Estimated by a model fitted to DFT

Q: What does ML-HSE06 give for Nb at a site normally held by B and Nb at a site normally held by B on neighbouring sites in cubic BN (remark: shallow levels aren't counted)?
A: The transition level above valence band (+4/+3) is 1.53 eV.